Machine-learning estimates

1. Ba2CoSi2O7 (space group P-421m): ML-r2SCAN+U and HSE06 high-frequency relative permittivity 2.89
2. Fe6HfSi4P2 (space group No. 71), (121) slab: ML-DFT-r2SCAN surface energy σ 1.90 J m⁻²
3. HfAgCsSe3 (space group No. 2): ML-DFT-r2SCAN directionally averaged lattice thermal conductivity κ_l at 300 K for a monoisotopic composition (Peierls–Boltzmann equation, r2SCAN) 0.82 W m-1 K-1
4. La8In3 (space group C2/m): ML-DFT-r2SCAN estimated energy band gap 0.00 eV
5. Tb4S5 (space group No. 87), (100) slab: ML-DFT-r2SCAN work function φ 2.64 eV
6. CuY3Rb2TeSe5 (space group No. 2), temperature: 300: ML-r2SCAN+rVV10 directionally averaged lattice thermal conductivity κ_l at 300 K for a monoisotopic composition (Peierls–Boltzmann equation, r2SCAN) 1.63 W m-1 K-1
7. Al2SrO4 (space group No. 14): ML-DFT-r2SCAN electronic contribution to the dielectric constant from r2SCAN 2.79
8. SmPt3Fe4O12 (space group P-1): ML-r2SCAN+U modulus of rigidity (G) 71 GPa
9. Cu3Fr2S4 (space group No. 72): ML-DFT-r2SCAN enthalpy of formation -0.67 eV atom⁻¹
10. Zn3RaBa2P3F3 (space group No. 15), Zn_Ba: ML-DFT-HSE06 (remark: further charges may be stable) (0/1−) acceptor level above the valence band 1.05 eV
11. NbSi2(11−21) (C40 structure) with a Rh(001) overlayer: ML-r2SCAN+rVV10 (remark: this method failed a lab check) work of separation W_sep 5.25 J m⁻²
12. GaSb0.5As0.5/AlSb0.6875As0.3125 heterostructure, strained to AlAs0.25Sb0.75 (001): ML-HSE06 + spin-orbit coupling (remark: this method failed a lab check) VBM of the first layer relative to the second layer 0.42 eV
13. alpha-Cr, dilute In solute: ML-DFT-r2SCAN dissolution energy from the elemental solute 1.23 eV
14. crystalline W3Pt/amorphous ZrO2: ML-DFT-r2SCAN (remark: a learned potential made the glass; this method failed a lab check) EWF 4.16 eV
15. amorphous 48.4SiO2–41.8SrO–9.9Al2O3 (mol%): an ML model of a learned potential density (d) 3.32 g/cm3
16. R-3m NaScO2(10-14) on Pm-3m BaSnO3(100): ML-r2SCAN+rVV10 with HSE06 band edges VBM of the film relative to the substrate 0.25 eV
17. Mg6Te2Se3S (space group No. 15): ML-r2SCAN+rVV10 modulus of rigidity (G) 41.0 GPa
18. Ba4Zr3TiS12 (space group I4mm), neutral Ba vacancy, Ba-rich: ML-DFT-r2SCAN defect formation enthalpy ΔH_f 6.80 eV
19. CaSO4 (space group No. 62): ML-r2SCAN+U bulk modulus B_0 70 GPa
20. Ca2GeS4 (space group No. 40): ML-r2SCAN+rVV10 enthalpy of formation -1.58 eV atom⁻¹
21. amorphous Ta76B10N14 (mass density 3.233 g cm⁻³): ML-r2SCAN+rVV10 (remark: a learned potential made the glass) E_form 0.11 eV atom⁻¹
22. CoZr/amorphous HfO2: ML-DFT-r2SCAN (remark: a learned potential made the glass; this method failed a lab check) EWF 3.54 eV
23. largely disordered Zr3Ni/amorphous ZrO2, with 7 O/nm² at the interface: ML-DFT-r2SCAN (remark: a learned potential made the glass; this method failed a lab check) EWF 3.55 eV
24. KTlZnSiTe4 (space group I222), (010) surface: ML-DFT-r2SCAN ionisation energy 4.89 eV
25. V3N (space group No. 65), (111) slab: ML-DFT-r2SCAN work function φ 4.29 eV
26. Ga0.5625Al0.4375As/Ga0.3125In0.6875P heterostructure, strained to InP (001): ML-HSE06 + spin-orbit coupling (remark: this method failed a lab check) VBM of the first layer relative to the second layer 0.26 eV
27. β-Al1.25Ga0.75O3/β-Al0.5In0.25Ga1.25O3 on β-Al0.75Ga1.25O3(010): an ML model of a dielectric-dependent hybrid + spin-orbit coupling (remark: this method failed a lab check) CBM of the second layer relative to the first layer -1.16 eV
28. Be3ScN3 (space group P63/mmc), Be migration by the vacancy mechanism, charge: 3, path: the easiest: ML-HSE06 on a learned potential's paths diffusion barrier 1.33 eV
29. delta-Gd2Si2O7 (space group No. 62): ML-DFT-r2SCAN hole mass 4.4 m_0
30. amorphous 38TeO2–32WO3–30PbO (mol%): ML-r2SCAN with HSE06's shift (remark: a learned potential made the glass; this method failed a lab check) estimated Tauc-plot optical bandgap 3.76 eV
31. amorphous 56La2O3–22Ta2O5–22Sc2O3 (mol%): ML-DFT-r2SCAN (remark: a learned potential made the glass) static dielectric constant ε_0 23.4
32. ScAgGeO4 (space group No. 82), calculated at 300 K: ML-DFT-r2SCAN isotopically pure κ_ph 1.95 W m-1 K-1